# Neural-network predictions for known or invented materials (not simulated directly)

At the ML-G0W0 with spin-orbit coupling level, Li9Mg4U3Zn2Se18 [P1] shows an estimated band gap of 1.97 eV.
According to ML-HSE, MgCr2Ge2Te7Se [R3] has an estimated band gap of 0.64 eV.
According to ML-HSE, Y5ZnSn3 [P6_3/mcm] has an estimated band gap of 0.00 eV.
According to ML-GW (G0W0 from r2SCAN), Cu3MnS4 [P-43m] has an estimated band gap of 0.36 eV.
At the ML-GW (G0W0 from HSE06) level, BaSn2P2 [R-3m] shows an estimated band gap of 0.41 eV.
At the ML-HSE level, CaNd(BF4)F6 [P2_1/c] (remark: 4f levels left out) shows an estimated band gap of 5.58 eV.
At the ML-HSE level, Pt2La2Si2N [C2/m] shows an estimated band gap of 0.00 eV.
According to ML-HSE, C12H13N7O3 [P-1] has an estimated band gap of 3.56 eV.
According to ML-HSE, CdAl2Se4 [I-4] has an estimated band gap of 3.11 eV.
According to ML-HSE, Zn2TeCl3 [P21/c] has an estimated band gap of 3.32 eV.
According to ML-HSE, Li4YPaF13 [P1] has an estimated band gap of 3.27 eV.
According to ML-HSE, NaCu4(PO4)3 [C2] has an estimated band gap of 3.74 eV.